# Estimates from a network trained on simulations

Crystal; Space group; System; Method; Remark; Result
SnSr₁₅O₄F₂₄; Cm, #8; (203̄)-oriented surface; ML-r2SCAN; -; surface energy per unit area 0.45 J/m^2
film of Hf₂Au on Ge(110); -; -; ML-r2SCAN with HSE06 band edges; this method failed a lab check; electron injection barrier 0.47 eV
MgSiAs₂(001) (I4̄2d) on PdS(001) (P4₂/m); -; -; ML-r2SCAN+rVV10; this method failed a lab check; work of interfacial separation 1.73 J/m^2
W₂Nb₂Ta; Cmcm, #63; (120)-oriented surface; ML-r2SCAN; -; E_vac − EF 4.30 eV
ThPd₂S₄; I4₁/a, #88; neutral vacancy on the S sublattice, S-rich growth conditions; ML-r2SCAN; -; E_f 2.64 eV
InBe₁₂MnSr₃O₁₈; Cmm2, #35; temp. 300 K; ML-r2SCAN; -; κ_lat without phonon-isotope scattering 5.2 W/(m·K)
a-HfO₂ with an AuTc metal gate; -; -; ML-r2SCAN; a learned potential made the glass; work of separation with slabs frozen at the interface geometry 0.78 J/m^2
Al2Ge2O7; C2/c; F on O's site, in the growth that favours it most; ML-r2SCAN with HSE06 band edges; further charges may be stable; E_form (EF at midgap) 0.61 eV
IrTe2 on Si(001); -; -; ML-r2SCAN with HSE06 band edges; this method failed a lab check; electron injection barrier 0.58 eV
Sn2PdGa; R3m; neutral Pd vacancy, Pd-rich; ML-r2SCAN+rVV10; -; E_f 1.62 eV
NpRbSe₂; R3̄m, #166; Np-site Mg; ML-r2SCAN with HSE06 band edges; further charges may be stable; (0/1−) level relative to the valence band maximum 0.45 eV
BaSnSiO5; C2/c; -; ML-r2SCANh; -; low-frequency dielectric constant 11.2
a-La₀.₆P₀.₄O₁.₉ deposited on 4H-SiC; -; -; ML-r2SCAN with hybrid band edges; "a learned potential made the glass; this method failed a lab check"; ΔEc (barrier for electrons) 2.16 eV
MnGeSi₂N₅; C2/m, #12; -; ML-r2SCAN; -; bulk modulus K 109 GPa
amorphous Ge₃₇Sb₁₀Te₅₃; -; -; ML-r2SCAN with HSE06's shift; "a learned potential made the glass; this method failed a lab check"; estimated Tauc gap 0.42 eV
Sc3YO6; R-3; (21-34) surface; ML-r2SCAN+rVV10; -; VBM depth below vacuum 5.18 eV